Surrogate-model predictions

TaN (10-11) [P-62m] deposited on Cu3TaS4 (110) [P-43m] was studied in surrogate r2SCAN+rVV10 (remark: this method failed a lab check: work of separation), where its work of separation per unit area equals 1.39 J/m^2.
CoGe (100) [C2/m] deposited on PrMg2 (110) [Fd-3m] was studied in surrogate r2SCAN+rVV10, where its work of separation per unit area equals 3.07 J/m^2.
Within surrogate r2SCAN+rVV10, RhSi (110) [P213] deposited on NaLuS2 (10-14) [R-3m] (remark: this method failed a lab check: work of separation) is found to have a work of separation per unit area of 0.75 J/m^2.
Within surrogate r2SCAN+rVV10, V (110)/OsO2 (101) (rutile structure) (remark: this method has passed no lab check, and failed one on pairs that react) is found to have an interface separation energy of 5.8 J/m^2.
Within surrogate r2SCAN+rVV10, P4/mmm NbIr(101) on P-3m1 SnS2(0001) (remark: this method failed a lab check: work of separation) is found to have a work of separation per unit area of 2.51 J/m^2.
YbSi2 (11-21) [P6/mmm] deposited on LiF (100) [Fm-3m] was studied in surrogate r2SCAN+rVV10 (remark: this method failed a lab check: work of separation), where its work of separation per unit area equals 0.57 J/m^2.
Within surrogate r2SCAN+rVV10, Cu (100) [Fm-3m] deposited on NbGa3 (101) [I4/mmm] is found to have a work of separation per unit area of 2.97 J/m^2.
NdCd (110) [Pm-3m] deposited on NbP (103) [I41md] was studied in surrogate r2SCAN+rVV10, where its work of separation per unit area equals 2.33 J/m^2.
GaN (110) [F-43m] deposited on PbSe (110) [Fm-3m] was studied in surrogate r2SCAN+rVV10, where its work of separation per unit area equals 1.21 J/m^2.
Within surrogate r2SCAN+rVV10, Cu3Sn (100) [Pmmn] deposited on KAgO (101) [I4/mmm] (remark: this method failed a lab check: work of separation) is found to have a work of separation per unit area of 0.72 J/m^2.
Fm-3m Cs2GeF6(110) on I4/mmm PbF4(001) was studied in surrogate r2SCAN+rVV10, where its work of separation per unit area equals 0.26 J/m^2.
NbP (001) [I41md] deposited on Nb4O5 (101) [P42/nmc] was studied in surrogate r2SCAN+rVV10, where its work of separation per unit area equals 3.18 J/m^2.